BaAl3SiP5 (P21) / ML-r2SCAN meta-GGA / static dielectric constant κ 13
bcc Mo, dilute limit of Zn doping / ML-r2SCAN meta-GGA / ΔH_sol (elemental solute reference) 0.5 eV
AlAs (F-43m, cubic), vacancy-mediated Al self-diffusion, ion charge: 3, path: the easiest / ML-r2SCAN on a learned potential's paths / migration barrier Em 1.8 eV
W(110) on top of La2O3(0001) (A-type sesquioxide type) / ML-r2SCAN+rVV10 (remark: this method failed a lab check) / ideal work of separation (W_sep) 1.6 J/m^2
NaPd3Ga2 (P6/mmm, hexagonal), (20-21) face / ML-r2SCAN meta-GGA / γ_surf 1.1 J/m^2
Bi3ScO6 (P21/c, monoclinic), vacant Sc site (VSc) / ML-r2SCAN with HSE06 band edges (remark: further charges may be stable) / (+1/0) defect level above the top of the valence band 0.5 eV
Sc2FeAlC (P4/mmm, tetragonal) / ML-r2SCAN meta-GGA / modulus of rigidity (G) 80 GPa
RuP3 (Im-3, cubic) / ML-r2SCAN meta-GGA / incompressibility 167 GPa
NiAu2ZrO4 (P-1, triclinic) / ML-HSE06 hybrid DFT / estimated band gap 1.9 eV
amorphous Ge28Ga14Sb11S38Se9 / ML-r2SCAN+D3 (remark: a learned potential made the glass) / formation energy E_f -0.3 eV/atom
Fm-3m NbN(100) on I-43d Sc4C3(110) / ML-r2SCAN+rVV10 with HSE06 band edges (remark: this method failed a lab check) / Schottky barrier height for electrons 0.8 eV
Ca4IrZn3 (Pmm2, orthorhombic) / ML-r2SCAN meta-GGA / modulus of rigidity (G) 19 GPa